Surrogate-model predictions for known or invented materials (not calculations).

When amorphous germanium-arsenic-tellurium-sulfur (7 at.% Ge, 22 at.% As, 18 at.% Te and 53 at.% S) is calculated with ML-r2SCAN+D3 (remark: a learned potential made the glass), the formation energy E_f is -0.05 eV atom⁻¹.